| Formula | Symmetry | Theory | Predicted band gap E$_{g}$ [eV] |
|---|---|---|---|
| Ta$_{2}$Ba$_{2}$S$_{3}$O$_{15}$ | P2/m, monoclinic | ML-r2SCAN | 2.23 |
| Ta$_{2}$U$_{2}$AcC$_{13}$ | R$\bar{3}$, rhombohedral | ML-r2SCAN | 0.00 |
| IrGe3 | I-4m2 | ML-r2SCAN | 0.00 |
| CoTa$_{2}$B$_{3}$ | P6/mmm, hexagonal | ML-r2SCAN | 0.00 |
| CoMnCa$_{2}$Cs$_{2}$F$_{10}$ | P$\bar{1}$, triclinic | ML-r2SCAN+U | 3.53 |
| Pt$_{3}$AgMg$_{2}$ | I4/mcm, tetragonal | ML-r2SCAN | 0.00 |
| BeSr$_{2}$Sb$_{2}$ | Ibam, orthorhombic | ML-r2SCAN+rVV10 | 0.61 |
| Al$_{7}$Cu$_{4}$In$_{3}$ | C2/m, monoclinic | ML-r2SCAN | 0.00 |
| Ba3SrCa12Se12S4O48 | P-1 | ML-r2SCAN | 4.49 |
| WOsGe | P4/nmm, tetragonal | ML-r2SCAN | 0.00 |
| CrCdIO$_{6}$ | P312, trigonal | ML-r2SCAN+U | 1.51 |
| NaWNpO6 | Imma | ML-r2SCAN | 0.59 |
| Mn$_{6}$LiO$_{12}$ | P1, triclinic | ML-r2SCAN | 0.59 |
| Bi$_{3}$Rb$_{2}$TeCl$_{2}$F$_{7}$ | C2/m, monoclinic | ML-r2SCAN | 2.19 |
| Ru$_{2}$Tl$_{3}$SrF$_{15}$ | C2/m, monoclinic | ML-r2SCAN | 0.75 |
| C$_{28}$H$_{28}$Br$_{2}$N$_{4}$O$_{10}$Hf | P$\bar{1}$, triclinic | ML-r2SCAN+rVV10 | 2.63 |